Values estimated by a neural network for known or invented materials:

ML-r2SCAN+rVV10 with HSE06 band edges predicts that an I4_1/a SrMoO4(001)/P2_1/c As2Se3(010) stack has a valence offset (film less substrate) of -2.49 eV.

ML-r2SCAN predicts that Zr2Mn2Sn (space group Cmmm) has a bulk modulus of 86 GPa.

ML-r2SCAN predicts that intermetallic Pd4Au3In (space group P4/mmm, tetragonal) has a plasma frequency of 5.51 eV.

ML-r2SCAN+rVV10 predicts that CsCrP2TeS6 (space group C2, monoclinic) has a shear modulus of 10.6 GPa.

ML-r2SCAN+rVV10 with HSE06 band edges predicts that Pd(111) on Ti-ended CaTiO3(010) (orthorhombic perovskite structure) has an electron barrier of 1.00 eV.

ML-r2SCAN+rVV10 with HSE06 band edges predicts that a P6_3mc BeO(11-20)/P6_3/mmc MoTe2(0001) stack has a valence offset (film less substrate) of -3.44 eV.

ML-r2SCAN gives Sc6Ba5In (space group Immm) a bulk modulus of 23.1 GPa.

ML-r2SCAN predicts that intermetallic FePdPt2 (space group R3m, rhombohedral) has a phonon-limited resistivity at 300 K of 7.3 μΩ cm.

ML-r2SCAN gives amorphous Pd64Al36 oxynitride with 31% N (remark: a learned potential made the glass) a static dielectric constant of 14.8.

ML-r2SCAN+rVV10 predicts that Fd-3m Bi2Ir2O7(100)/P4/mmm MnPt(001) (remark: this method failed a lab check) has a work of separation of 3.23 J/m².

ML-r2SCAN+rVV10 with HSE06 band edges gives a Fm-3m ZrO2(110)/P6_3/mmc AgAlO2(10-10) stack a valence offset (film less substrate) of -0.40 eV.

ML-r2SCAN+rVV10 gives the (101) surface of In4SbTe3 (space group I4/mmm) a work function of 4.45 eV.

ML-r2SCAN gives NaSr3O3F (space group I-43m, cubic) a formation energy of -2.90 eV per atom.

ML-HSE06 predicts that zirconium at the yttrium position in YB3O6 (yttrium metaborate) (space group Ibam, orthorhombic) (remark: further charges may be stable) has a transition level above valence band (+1/0) of 4.44 eV.

ML-r2SCAN+rVV10 with HSE06 band edges predicts that Ir(001) on corundum-type Ga2O3(01−12) has an electron barrier of 1.60 eV.

ML-r2SCAN gives a-La-Ge-Si-O (cation ratio La:Ge:Si = 35:33:32) (remark: a learned potential made the glass) a static dielectric constant of 11.7.

ML-r2SCAN gives Ca2Cd2Ge3Sb4As10 (space group Cc, monoclinic) a hole mass of 0.51 m_e.

an ML model of the study of adsorption in HSE06+D4 (starting from r2SCAN's structures) gives the (110) surface of GdAgB4Mo5Os (space group I4/mcm) an adsorption energy of OH by HSE06+D4 of -1.74 eV.

ML-r2SCAN predicts that a Ti3Mg gate on amorphous HfSiO4 (remark: a learned potential made the glass) has a unrelaxed work of separation of 2.06 J/m².

ML-r2SCAN with hybrid band edges predicts that the amorphous Ti0.8Zr0.2O2–MoSe2 monolayer interface (remark: a learned potential made the glass; this method failed a lab check) has an electron barrier of 0.18 eV.

ML-r2SCAN+rVV10 with HSE06 band edges gives P6_3/mmc Ti3Al(0001)/P-3m1 BaMg2Sb2(0001) (remark: this method failed a lab check) an electron barrier of 0.19 eV.

ML-r2SCAN+rVV10 with HSE06 band edges predicts that a P-4m2 InGaSb2(100) [zincblende (110)]/Cc Cu2SiS3(010) stack has a valence offset (film less substrate) of 0.83 eV.

ML-HSE06 gives BaCaZrSnO6 (space group F-43m, cubic) a predicted band gap of 5.72 eV.

ML-r2SCAN gives intermetallic Er5Mo14Pt21 (space group I4_1/a, tetragonal) a plasma frequency of 2.24 eV.